Approximate values from a learned model for possibly hypothetical materials.

[ML-HSE] RbK₂Cu₃P₂ [R-3m], Pᵢ (remark: further charges may be stable): charge-state transition level (+/0) referenced to the VBM = 0.26 eV
[ML-HSE] LiBaAs [P-6m2], Sn_As (remark: further charges may be stable): charge-state transition level (+/0) referenced to the VBM = 0.20 eV
[ML-DD-RSH-CAM] MgZnSi₂P₄ [P222₁], V_P (remark: further charges may be stable): charge-state transition level (+/0) referenced to the VBM = 1.00 eV
[ML-HSE] MgTiO₃ [R-3], V_Mg (remark: further charges may be stable): charge-state transition level (+/0) referenced to the VBM = 1.45 eV
[ML-r2SCAN with HSE06 band edges] SrClF [P4/nmm], Po on F's site (remark: further charges may be stable): charge-state transition level (+/0) referenced to the VBM = 3.03 eV
[ML-r2SCAN with HSE06 band edges] Be₇SiN₆ [P4₂/nnm], Si_N (remark: further charges may be stable): charge-state transition level (+/0) referenced to the VBM = 2.19 eV
[ML-r2SCAN with HSE06 band edges] K₂TiO₃ [Cmcm], Cl_O (remark: further charges may be stable): charge-state transition level (+/0) referenced to the VBM = 3.87 eV
[ML-r2SCAN+rVV10 with HSE06 band edges] Na₂AuSb [Cmcm], Te_Sb (remark: further charges may be stable): charge-state transition level (+/0) referenced to the VBM = 0.67 eV
[ML-r2SCAN with HSE06 band edges] ErVO₄ [Pbcn], Oᵢ (remark: further charges may be stable; 4f levels left out): charge-state transition level (+/0) referenced to the VBM = 1.33 eV
[ML-r2SCAN with HSE06 band edges] antifluorite Be₂C, Cuᵢ (remark: further charges may be stable): charge-state transition level (+/0) referenced to the VBM = 1.90 eV
[ML-DD-RSH-CAM] Cu₂HgGeS₄ [I-42m], La_Hg (remark: further charges may be stable): charge-state transition level (+/0) referenced to the VBM = 1.50 eV
[ML-HSE] Ba₂HOI [C2/m], V_Ba (remark: further charges may be stable): charge-state transition level (+/0) referenced to the VBM = 1.12 eV
[ML-DD-RSH-CAM] CsAg₅Te₃ [P4₂/mnm], I_Te (remark: further charges may be stable): charge-state transition level (+/0) referenced to the VBM = 0.62 eV
[ML-r2SCAN with HSE06 band edges] Ca(BrO₃)₂ [Fdd2], Ca_Br (remark: further charges may be stable): charge-state transition level (+/0) referenced to the VBM = 2.00 eV
[ML-HSE] Ti₃O₃N₂ [Cm], O_N (remark: further charges may be stable): charge-state transition level (+/0) referenced to the VBM = 2.91 eV
[ML-HSE] K₂Na₂MgP₁₄ [Pm], V_Mg (remark: further charges may be stable): charge-state transition level (+/0) referenced to the VBM = 0.40 eV
[ML-HSE] SrSnO₃ [Pm-3m], Srᵢ (remark: further charges may be stable): charge-state transition level (+/0) referenced to the VBM = 3.29 eV
[ML-HSE] Al₂HgS₂O₂ [P-1], Sr_Hg (remark: further charges may be stable): charge-state transition level (+/0) referenced to the VBM = 0.38 eV
[ML-r2SCAN+rVV10 with HSE06 band edges] Na₃Tm₂InSe₆ [C2/m], Sn_In (remark: further charges may be stable; 4f levels left out): charge-state transition level (+/0) referenced to the VBM = 1.13 eV
[ML-DD-RSH-CAM] Sc3InZr2N6 [P-3m1], Ni on Sc's site (remark: further charges may be stable): charge-state transition level (+/0) referenced to the VBM = 0.01 eV
[ML-DD-RSH-CAM] Rb₂HfO₂F₂ [P3], V_Rb (remark: further charges may be stable): charge-state transition level (+/0) referenced to the VBM = 1.64 eV
[ML-HSE] Cs₂CaCdP₂ [P-4m2], V_P (remark: further charges may be stable): charge-state transition level (+/0) referenced to the VBM = 1.48 eV
[ML-HSE] lead monoxide (PbO) [Pbcm], erbium substituting for lead (remark: further charges may be stable; 4f levels left out): charge-state transition level (+/0) referenced to the VBM = 3.02 eV
[ML-HSE] Ti₂RhIrAs₂ [Pm], Se_As (remark: further charges may be stable): charge-state transition level (+/0) referenced to the VBM = 1.66 eV
[ML-HSE] In₄Al₃P₇ [Imm2], Al_In (remark: further charges may be stable): charge-state transition level (+/0) referenced to the VBM = 0.01 eV
[ML-HSE] LiYMgS₃ [Imm2], Liᵢ (remark: further charges may be stable): charge-state transition level (+/0) referenced to the VBM = 2.80 eV
[ML-HSE] MgCdSn₂As₄ [I-4], Sn_Cd (remark: further charges may be stable): charge-state transition level (+/0) referenced to the VBM = 0.85 eV
[ML-DD-RSH-CAM] BaSrY₂S₅ [Pnnm], Yᵢ (remark: further charges may be stable): charge-state transition level (+/0) referenced to the VBM = 2.89 eV
[ML-HSE] Ca₂BiF [P2₁/c], La_Ca (remark: further charges may be stable): charge-state transition level (+/0) referenced to the VBM = 1.45 eV
[ML-HSE] CuIn₂PSe₂ [I-4m2], Se_P (remark: further charges may be stable): charge-state transition level (+/0) referenced to the VBM = 0.77 eV
[ML-DD-RSH-CAM] Ba₂Al₄Zn₃CdAs₄Se₆ [P2₁/c], Ga_Al (remark: further charges may be stable): charge-state transition level (+/0) referenced to the VBM = 0.01 eV
[ML-DD-RSH-CAM] Bi2Te3 [P21/m], Bi on Te's site (remark: further charges may be stable): charge-state transition level (+/0) referenced to the VBM = 0.26 eV